ML-r²SCAN+rVV10 gives CoCu$_2$KLi$_6$O$_8$Si$_{14}$ (space group I4$_1$/a) a predicted slope of E$_g$ versus the natural logarithm of volume of 0.42 eV.

ML-r2SCAN meta-GGA predicts that AgCO$_3$Rb (space group Ibca) has a predicted slope of E$_g$ versus the natural logarithm of volume of -0.79 eV.

ML-r²SCAN+rVV10 predicts that AgCdLiS$_2$Se$_2$Sn (space group C2) has a predicted slope of E$_g$ versus the natural logarithm of volume of -1.42 eV.

ML-r²SCAN+rVV10 gives GeTe2S2 (space group P21/c) a predicted slope of E$_g$ versus the natural logarithm of volume of 2.08 eV.